Source of all values: a machine-learned model estimating the named method's output, not calculations or measurements. Some random noise has been added.

Question: For substitutional Se where Ir$_{2}$Si meets Si(110) (remark: an idealized interface), what is the segregation energy (final minus initial energy as the dopant leaves the semiconductor interior for the best interface site) in ML-estimated r²SCAN? Answer: -2.25 eV.
[ML-estimated HSE] The complex binding energy (energy released on pairing) for neutral defects for the Hf–Ga complex (Hf_i–Ga_Ge) in zinc-blende SiGe (F-43m, an ordered alloy) is about 1.7 eV.
The table lists the ML-estimated r²SCAN+rVV10 interfacial work of separation for the Ni(111)-on-AlF$_{3}$(11$\bar{2}$0) (rhombohedral trifluoride structure) interface carrying N at a dose of 2.9e14 cm^-2 (remark: this method failed a lab check: a work of adhesion's change between two substrates) as 0.4 J m-2.
Turning to a tellurium–oxygen defect pair (Te(Si)–O(i)) in silicon, the ML-estimated HSE complex binding energy for neutral pair from neutral constituents (energy released on pairing) amounts to about 0.9 eV.
If ML-estimated HSE is used for a Ti(Ge)-C(i) pair in Ge, the resulting pair binding energy for neutral pair from neutral constituents (energy cost of separating the pair) is 2.6 eV.
Turning to the vacancy-dopant cluster Zn4V in diamond-cubic Ge (Fd-3m), the ML-estimated HSE cluster binding energy (isolated neutral vacancy and dopants minus the neutral cluster) amounts to 3.97 eV.
Modelling the In(101)/N-terminated TaN(0001) (tungsten carbide structure) interface with Cl impurities at 4.5e14 cm⁻² (remark: not checked against measurements) with ML-estimated r²SCAN, one finds that the work of separation (relaxed separated slabs minus the joined interface, per unit area, with the impurity on its preferred side) is 1.2 J m-2.
